Learned estimates of DFT results for possibly hypothetical materials

With ML-r2SCAN+rVV10, we obtain for Fdd2 Ba3P4(010) on P63mc BeO(10-10) (remark: this method failed a lab check) a work of separation of 0.60 J/m².

Calculations on Zr5Mn9Fe6Ge10 (C2) with ML-r2SCAN, quasi-harmonic to first order yield a mean linear thermal expansion at 300 K by r2SCAN of 11.5 10⁻⁶/K.

With ML-DFT-PBEsol, we obtain for HfSi6 (Cmcm) a bulk modulus of 110 GPa.

With ML-r2SCAN with HSE06 band edges, we obtain for S vacancy in Nb2RuS6 (Cm) (in the growth that favours it most) (remark: further charges may be stable) a formation energy with Fermi level in mid gap of 1.76 eV.

Calculations on amorphous Sb32Ge32Si18Te18 with ML-DFT-HSE06 (remark: a learned potential made the glass) yield a predicted gap without tail states of 1.32 eV.

With ML-r2SCAN+rVV10, we obtain for Zr2InN(0001) [P6_3/mmc] on a V3Si(100) [Pm-3n] substrate (remark: this method failed a lab check) a work of separation of 4.13 J/m².

Calculations on the junction between Ba0.5Pb0.5Hf0.5Ti0.5O3 and BaHf0.5Sn0.5O3 on a (001) LaSc0.25In0.75O3 substrate with an ML model of a dielectric-dependent hybrid + SOC (remark: this method failed a lab check) yield an electron barrier from the first layer into the second of 2.20 eV.

Calculations on the junction between Ba0.5Pb0.5ZrO3 and SrTiO3 on a (001) LaInO3 substrate with an ML model of a dielectric-dependent hybrid + SOC (remark: this method failed a lab check) yield an electron barrier from the first layer into the second of -1.31 eV.

Calculations on ScHfC2N5 (Cc) with ML-r2SCAN and r2SCAN+rVV10 yield a static dielectric constant of 15.3.

Calculations on Mg5Ta2V2Zn3Co3B2 (P1) with ML-DFT-r2SCAN yield a predicted band gap of 0.00 eV.

With ML-r2SCAN+rVV10, we obtain for R-3m Sr2NBr(0001) on Fm-3m CrN(100) (remark: this method failed a lab check) a work of separation of 0.35 J/m².

Calculations on GaCu2IrSc4 (P-3m1) with ML-DFT-r2SCAN yield a formation energy of -0.57 eV/atom.

Calculations on SnMg6O8 (Fm-3m) with ML-DFT-r2SCAN yield a mean linear thermal expansion at 300 K of 10.9 ppm/K.

With ML-r2SCAN+rVV10 with HSE06 band edges, we obtain for KCl(110) [Fm-3m]/InPS4(100) [I-4] a valence offset (film less substrate) of -0.33 eV.

With ML-DFT-r2SCAN, we obtain for Os2GdCP (Cmcm) a resistivity at 300 K of 40.6 μΩ cm.

Calculations on InYBa2O5(010) (Cmc2_1) with ML-r2SCAN+rVV10 yield an ionization potential of 5.13 eV.